These calculated values have been blurred a little, so none is exact

The P_Si-V_N pair in beta-Si3N4 (P63/m) was studied in approximate HSE06 (remark: P_Si–v_N can rearrange into a lower defect), where its defect-pair binding energy for P_Si(-1) + v_N(-2) → P_Si–v_N(-3) equals 2.69 eV.

Within approximate HSE06, the nearest-neighbour configuration of the In vacancy and a single P vacancy in zinc-blende InP (F-43m) (remark: v_In(0) can rearrange into a lower defect; the host may rearrange around v_In(0); v_In can rearrange into a lower defect) is found to have a binding energy (Fermi level at the valence band's top) of 1.25 eV.

Within approximate HSE06, Al on Si's site next to C on Si's site in α-quartz SiO2 (remark: some electrons of C_Si(-2) may be the host's own; the host may rearrange around C_Si(-2)) is found to have a Fermi-level-dependent binding energy at the conduction band's bottom of 0.26 eV.

The Li_Zn-Sn_Ga complex in crystalline InGaZnO4, with Ga and Zn ordered in rows was studied in approximate HSE06, where its binding energy evaluated at the valence band's top equals -0.45 eV.

Within approximate HSE06, the nearest-neighbour pair of Sb occupying one Si site and Sb on the Si sublattice in diamond cubic Si (Fd-3m) is found to have a pair binding energy for a Fermi level at the valence band's top of -0.8 eV.

Within approximate HSE06, a Si_B substitution beside a C atom occupying a N site in c-BN is found to have a binding energy with the Fermi level at the valence band's top of 0.22 eV.

The Fe_Ga-Zn_Ga complex in beta-Ga2O3 (C2/m) was studied in approximate HSE06, where its neutral binding energy equals -0.2 eV.

Within approximate HSE06, Cl occupying one S site immediately neighbouring the H interstitial in 2H-MoS2 (P63/mmc) is found to have a charge-conserving binding energy for Cl_S(+1) + H_i(+1) → Cl_S–H_i(+2) of 0.05 eV.

Substitutional Mn on the Ga site and one F atom in an interstitial position side by side in wurtzite GaN was studied in approximate HSE06 (remark: Mn_Ga–F_i can rearrange into a lower defect; F_i can rearrange into a lower defect), where its binding energy associated with Mn_Ga(-1) + F_i(-1) → Mn_Ga–F_i(-2) equals -0.48 eV.

The Mg_Hf-H_i complex in polar orthorhombic HfO2 was studied in approximate HSE06, where its binding energy evaluated at mid-gap equals 0.8 eV.

The N_O-Ta_Zr complex in monoclinic ZrO2 was studied in approximate HSE06, where its binding energy (attraction positive) for N_O(+2) + Ta_Zr(+1) → N_O–Ta_Zr(+3) equals -0.76 eV.

Within approximate HSE06, a B_Si substitution next to substitutional Be on the Si sublattice in 4H-SiC (P63mc) is found to have a complex binding energy for total charge 0 of 0.44 eV.